glassy Te0.59Ge0.23Sb0.18 | ML-r2SCAN+rVV10 (remark: a learned potential made the glass) | formation energy: 0.04 eV atom⁻¹
a-Fe0.73B0.15Ni0.12 | ML-r²SCAN (remark: a learned potential made the glass) | formation energy: 0.05 eV atom⁻¹
amorphous Ge24Ga20Te56 | ML-r2SCAN+rVV10 (remark: a learned potential made the glass) | formation energy: -0.11 eV atom⁻¹
amorphous In15Ge57S28 | ML-r2SCAN+rVV10 (remark: a learned potential made the glass) | formation energy: -0.11 eV atom⁻¹
glassy S0.69Sb0.25Ag0.06 | ML-r2SCAN+rVV10 (remark: a learned potential made the glass) | formation energy: -0.06 eV atom⁻¹
a-Co0.57Fe0.23B0.2 | ML-r²SCAN (remark: a learned potential made the glass) | formation energy: 0.02 eV atom⁻¹
amorphous Si57Zr43 oxynitride with 33% N | ML-r2SCAN+rVV10 (remark: a learned potential made the glass) | formation energy: -2.55 eV atom⁻¹
glassy Al0.58Sr0.42O1.29 | ML-r2SCAN+rVV10 (remark: a learned potential made the glass) | formation energy: -3.25 eV atom⁻¹